N-terminated Ta2N(−12−11)/Ni(001) interface
functional: ML-r2SCAN+rVV10
remark: this method failed a lab check
work of separation: 4.0 J/m²

MgAg6In [Amm2]
functional: ML-r2SCAN
shear modulus: 26 GPa

Nb5Te4(100) (I4/m) deposited on KMnF3(111) (Pm-3m)
functional: ML-r2SCAN+rVV10 with HSE06 band edges
remark: this method failed a lab check
electron barrier: 2.8 eV

ZrTiO4 [P-1], Ti on Zr's site
functional: ML-r2SCAN with HSE06 band edges
remark: further charges may be stable
transition level above valence band (0/-1): 3.9 eV

Ca2In/SiGe(110) stack
functional: ML-r2SCAN with HSE06 band edges
remark: this method failed a lab check
electron barrier: 0.7 eV

amorphous Si0.6In0.4O1.8 on GaN
functional: ML-r2SCAN with hybrid band edges
remark: a learned potential made the glass; this method failed a lab check
electron barrier: 0.7 eV

Zn5OS4 [P1]
functional: ML-HSE06
predicted band gap: 2.8 eV

junction between In0.125Al0.0625Ga0.8125As and AlAs, strained to Si0.75Ge0.25 (001)
functional: ML-HSE06 + spin-orbit coupling
remark: this method failed a lab check
hole barrier from the first layer into the second: 0.6 eV

LiZnAsO4·H2O [Pna21]
functional: ML-r2SCANh
static dielectric constant: 5.3

Hg0.3125Cd0.6875Te/CdTe on CdS0.1875Te0.8125(001)
functional: ML-HSE06 + spin-orbit coupling
remark: this method failed a lab check
electron barrier from the first layer into the second: 0.4 eV

HfSr3O5 [Fm-3m], T = 300 K
functional: ML-r2SCAN
isotopically pure lattice thermal conductivity: 4 W/(m K)

melt-quenched amorphous Si16As4Te72Ge8
functional: ML-r2SCAN+D3
remark: a learned potential made the glass
predicted gap without tail states: 1.1 eV

Ra2YBrO6 [Fm-3m]
functional: ML-r2SCAN
hole mass: 2.6 m_e

Ru5CuAl2B2 (310) [P4/mbm]
functional: ML-r2SCAN
surface energy: 2.5 J/m²

amorphous Sc59Ta41 oxynitride with 12% N
functional: ML-r2SCAN
remark: a learned potential made the glass
formation energy: -3.0 eV/atom

AgScO2 [I-42d], (101) surface
functional: ML-r2SCAN+rVV10
surface energy: 1.1 J/m²

Mg3PdSb3 [C2/m]
functional: ML-r2SCAN+rVV10
plasma frequency: 3.3 eV

melt-quenched amorphous Ca0.6Si0.4O0.456N0.629
functional: ML-r2SCAN+rVV10
remark: a learned potential made the glass
formation energy: -2.1 eV/atom

SmClO5 [C2/c]
functional: ML-HSE06
electronic permittivity: 2.7

junction between Ga0.6875In0.3125As and In0.125Al0.3125Ga0.5625Sb, strained to AlSb (001)
functional: ML-HSE06 + spin-orbit coupling
remark: this method failed a lab check
electron barrier from the first layer into the second: 1.1 eV

InO2Cl4 [C2/m]
functional: ML-r2SCAN+rVV10
bulk modulus: 17 GPa

Al(110)–1L TiS3 interface
functional: ML-r2SCAN+rVV10 with HSE06 band edges
remark: this method failed a lab check
electron barrier: 0.1 eV

Cu(001) on TiSi(210) (FeB structure)
functional: ML-r2SCAN+rVV10
remark: this method failed a lab check
work of separation: 3.0 J/m²

ScV6Mn6 [P6/mmm]
functional: ML-r2SCAN
plasma frequency: 2.4 eV

junction between GaSb0.4375As0.5625 and GaSb0.125As0.875, strained to GaAs (001)
functional: ML-HSE06 + spin-orbit coupling
remark: this method failed a lab check
hole barrier from the first layer into the second: 0.4 eV

HfSi2Nb2W12Os2 [C2/m], neutral Nb vacancy, Nb-rich
functional: ML-r2SCAN
formation energy: 3.5 eV

melt-quenched amorphous 65.7Nb2O5–24.8Al2O3–9.5ZrO2 (mol%)
functional: ML-r2SCAN with HSE06's shift
remark: a learned potential made the glass; this method failed a lab check
predicted Tauc gap: 4.3 eV

melt-quenched amorphous 80.4SnO2–8.7Ta2O5–10.9TiO2 (mol%)
functional: ML-r2SCAN
remark: a learned potential made the glass
static dielectric constant: 16

Rh3Sn2Co6S2 [P2_1/m]
functional: ML-r2SCAN
formation energy: -0.1 eV per atom

LiCu4Cd6Ga5Se16 [P2]
functional: ML-HSE06
predicted band gap: 1.3 eV

AcGd7Ti6O24 [P21/c]
functional: ML-r2SCAN
electronic permittivity by r2SCAN: 5.3

VAlO4 [Cmcm]
functional: ML-r2SCAN
predicted band gap: 3.5 eV